Machine-learning estimates, not calculations

- Y₂C(0001) [R3̄m]/Nb₃Sn(110) [Pm3̄n]: ML-r2SCAN+rVV10 work of separation per unit area 2.49 J/m2
- PdGa(110) [P2₁3]/PtCoO₂(0001) [R3̄m]: ML-r2SCAN+rVV10 work of separation per unit area 4.84 J/m2
- Co₂AlSi₂(0001) [P3̄m1]/GdTaO₄(010) [P2/c]: ML-r2SCAN+rVV10 (remark: this method failed a lab check: work of separation) work of separation per unit area 0.99 J/m2
- Fe(110) deposited on V-terminated VB₂(0001): ML-r2SCAN+rVV10 (remark: this method has passed no lab check, and failed one on pairs that react) interface separation energy 5.61 J/m2